Calculated results with some random noise added

| Formula | Space group | System | Method | Remark | Result |
|---|---|---|---|---|---|
| fluorite-type CoSi2 | - | Cu–vacancy pair moving on the Co sublattice | approximate DFT-r2SCAN | - | Em (3D) 2.76 eV |
| Cu2O | Pn-3m | As migration by the interstitial mechanism, cuprite, charge +1 | approximate DFT-r2SCAN | The lowest form's or the saddle's largest moves, in the smaller cell and then in HSE06, add up to over 0.8 Å, so HSE06's value is less sure | Em (3D) 0.31 eV |
| AsGa | - | migration of the O interstitial, neutral charge state | approximate DFT-r2SCAN | - | Em (3D) 1.8 eV |
| bixbyite O3Sc2 | - | migration of the Ag interstitial, 1+ charge state | approximate DFT-r2SCAN | - | Em (3D) 1.07 eV |
| CdTe | F-43m | W migration by the interstitial mechanism, zinc-blende, charge +1, unpaired electrons: 3 | approximate DFT-r2SCAN | The search reached its limit of time before it had tried every likely hop, so a lower path is likelier than usual; If the spin changes on the way, to 5 unpaired electrons, the barrier in r2SCAN could be as low as 0.75 eV | Em (3D) 1.61 eV |
| ordered crystalline GaInO4Zn | - | migration of the La interstitial, 3+ charge state | approximate DFT-r2SCAN | In r2SCAN another form that isn't compact lies up to 0.5 eV below the one that the barrier counts from | migration barrier height along [0 1 0] 1.85 eV |
| YOF | R-3m | S migration by the interstitial mechanism, rhombohedral, charge +2 | approximate DFT-r2SCAN | In r2SCAN a form with the displaced host atom further from the guest, or the host further rearranged, lies up to 0.6 eV below the lowest compact form; In r2SCAN the search met a form with two or more host atoms on other elements' sites, 2.3 eV under the path's top | migration barrier in the (0 0 1) plane 1.5 eV |
| wurtzite BeO | - | migration of the W interstitial, 2+ charge state, unpaired electrons: 2 | approximate DFT-r2SCAN | - | migration barrier in the (0 0 1) plane 1.41 eV |